Estimates, from a fitted model

Columns: ML-estimated index of refraction; ML-estimated bandgap [electron volts]
ErAsS3.2O0.8 2.30 2.52
La2CdBa2O6 2.05 4.14
RuP2O6F2 (P-3m1) 1.81 1.97
Tl2TeSe3 3.83 1.13
AlPdNaF6 (P-31c) 1.47 3.64
Li3AsSe4 2.34 1.84
LaH5Se2O8 1.72 5.28
K2CaS2O8 1.53 7.79
LiEuO2 2.01 3.52
GaSr5SiN3O4 2.00 3.29
TaSm2RbO6 1.99 4.58
K2Sr2Mo3O12 1.74 4.23
AgHgCl3H4O2 1.77 3.45
TiLi2N2 2.72 2.03
H2Ba2Se3O12 1.66 4.98
Li2MgH4 1.81 5.01
Ca2Na2S3O12 1.54 7.48
CaS2BiF 3.46 1.08
Ba4LiAsO7 1.89 4.28
Cs2SiBr6 1.79 3.73
Li2Ag2H3C4N5 1.77 3.87
Fe1.05Mn0.01Ge0.912Si0.048H6O6 1.70 3.18
Rb2Sb3P3O13 1.76 4.10
CrSO3F 1.79 2.88
Ca3NbGa3Ge2O14 1.84 4.36
Ba0.0515Ca0.9785Mn0.84Mg0.115Fe0.015C2O6 1.69 4.49
RbEuI4 1.99 1.96
BaTa0.15Nb1.85O6 (Pmmm) 2.22 3.46
ZnLiPSe4 2.43 2.42
CuRb2H4Br4O2 1.71 2.60
RbTlS2 2.27 2.23
NbAl3Sr3Ge2O14 1.77 4.59